Estimates, from a fitted model

For each compound: ML-estimated highest phonon frequency [wavenumbers]; ML-estimated enthalpy of formation from the elements [eV/atom]
Y$_2$Zn$_2$SiO$_7$ (space group P$\bar{4}$2$_1$m) | 902 -3.09
MgAg$_2$Ga$_2$P$_4$S$_{14}$ | 593 -0.56
Ge$_5$Se$_4$Cl$_2$O$_{12}$ | 843 -1.28
ScSeO | 550 -2.60
Y$_{0.1}$Yb$_{0.9}$Al$_3$ (space group Pm$\bar{3}$m) | 305 -0.36
Hf$_2$Ru$_7$Cl$_2$O$_{17}$ | 782 -1.68
Er$_{0.97}$Tm$_{0.03}$P | 270 -1.73
In$_3$AsP$_2$ | 320 -0.35
SrCuBr4 | 238 -1.45
Lu$_2$SiN$_2$O$_2$ | 1051 -2.70
La$_2$MoS$_5$ | 410 -1.84
Pr$_2$VClO$_6$ | 952 -2.97
NdBiRh | 178 -0.83
Sr$_4$HfTi$_3$O$_{12}$ (space group P$\bar{1}$) | 794 -3.51
Sm2MnZnO6 | 649 -2.91
RbErB$_4$H$_{16}$ | 2547 -0.29
LiTiClO$_6$ | 1164 -1.40
GeTa2O6 | 911 -2.68
GaCN2 | 2010 -0.12
Pb$_2$SiBr$_2$O$_3$ | 1025 -1.80
Zr(RuO$_4$)$_2$ | 882 -1.61
Cs$_4$Mg$_7$As$_7$ | 303 -0.78
TaAg$_3$O$_8$ | 785 -0.83
LaTeH | 713 -1.41